Estimates for ideal, clean interfaces

| compound | method | remark | result |
|---|---|---|---|
| KMgF3(110) with a TiN(001) overlayer | surrogate r2SCAN+rVV10 | this method failed a lab check: a work of adhesion's change between two substrates | reversible work per unit area to separate the interface into two free surfaces 0.69 J/m² |
| Pm-3m SrMg(110) on Imma Zn2SnO4(001) [spinel (100)] | surrogate r2SCAN+rVV10 | this method failed a lab check: work of separation | work per unit area to separate the interface into two free surfaces 2.54 J/m² |